Properties predicted by machine learning for real and hypothetical materials

When Bi2Be6Te5Se6 (Cmmm, No. 65) is calculated with ML-r2SCAN+rVV10, the shear modulus is 24.3 GPa.

When CuSnO3 (copper(II) stannate) (Cc, No. 9) is calculated with ML-r2SCAN+rVV10, the mean lattice thermal conductivity with one isotope of each element at 300 K by the Boltzmann equation in r2SCAN is 9.6 W/(m K).

When Ni3Ru on amorphous HfO2 with 7 O/nm² between them is calculated with ML-DFT-r2SCAN (remark: a learned potential made the glass; this method failed a lab check), the effective work function is 5.45 eV.

We ran ML-DFT-r2SCAN on WIr on top of amorphous HfSiO4 (remark: a learned potential made the glass; this method failed a lab check) and found that its effective work function is 4.60 eV.

We ran ML-HSE06 with spin–orbit coupling on a GaP/GaAs heterostructure, coherently strained to (001)-oriented InP (remark: this method failed a lab check) and found that its electron barrier from the first layer into the second is -0.12 eV.

We ran ML-r2SCAN+rVV10 on a neutral Zn monovacancy in SnPbZn2Cs4 (Amm2, No. 38) (Zn-rich) and found that its formation energy is 0.59 eV.

We ran ML-r2SCAN+rVV10 with HSE06 band edges on a GaP(110)/CuGaO2(01-12) junction and found that its valence offset (film less substrate) is 0.43 eV.

When amorphous Si70B30 oxynitride with 36% N is calculated with ML-r2SCAN+rVV10 (remark: a learned potential made the glass), the density is 2.35 g/cm³.

We ran ML-DFT-r2SCAN on IrSi on diamond(110) and found that its interface energy is 4.02 J/m².

We ran ML-DFT-r2SCAN on Ag3Ga2Al4 (C2/m) and found that its plasma frequency is 7.29 eV.

When the (001) face of LaO(NO3) (lanthanum oxynitrate) (Amm2, No. 38) is calculated with ML-DFT-r2SCAN, the ionization energy is 7.74 eV.

We ran ML-DFT-r2SCAN on the (041) surface of W3Mg5 (Cmmm) and found that its surface energy is 1.19 J/m2.